* hexagonal Ti₂Se [P6̄2m]: ML-r2SCAN meta-GGA imaginary part of the interband dielectric function at 5 eV 7.6
* TaMo3B2C2 [Amm2]: ML-r2SCAN meta-GGA imaginary part of the interband dielectric function at 5 eV 13